Properties predicted by machine learning for possibly hypothetical materials (not calculations):

amorphous Ge0.58Hf0.26Bi0.09Ti0.07O1.96 was studied in ML-r²SCAN with HSE06's shift (remark: a learned potential made the glass; this method failed a lab check), where its predicted Tauc bandgap Eg equals 4.6 eV.
The (2-1-12) surface of Sr2Al7 (space group P-31m) was studied in ML-r²SCAN, where its WF equals 3.4 eV.